Estimated by a model fitted to DFT

[surrogate r2SCAN+rVV10] Fd-3m LaMg2(100) on Fd-3m Ti2C(110): work of interfacial separation = 2.74 J/m2
[surrogate r2SCAN+rVV10] ScAl3(110)/KI(110) stack (remark: this method failed a lab check: work of separation): work of interfacial separation = 0.48 J/m2
[surrogate r2SCAN+rVV10] Nb3Sn(110)/RbSmO2(10-14) stack (remark: this method failed a lab check: work of separation): work of interfacial separation = 1.46 J/m2
[surrogate r2SCAN+rVV10] P-3m1 MgBr2(0001) on R-3m SnSb2Te4(0001): work of interfacial separation = 0.18 J/m2
[surrogate r2SCAN+rVV10] I-42d CuGaS2(101) on R-3m LaCuO2(01-12): work of interfacial separation = 1.07 J/m2
[surrogate r2SCAN+rVV10] RbTbS2(10-14)/FeP2(001) stack: work of interfacial separation = 0.97 J/m2
[surrogate r2SCAN+rVV10] TiN(001) bonded to RhSi(110) (remark: this method has passed no lab check, and failed one on pairs that react): work of separation (WoS) = 1.72 J/m2
[surrogate r2SCAN+rVV10] ZrRh3(110)/LaRh(010) stack: work of interfacial separation = 3.32 J/m2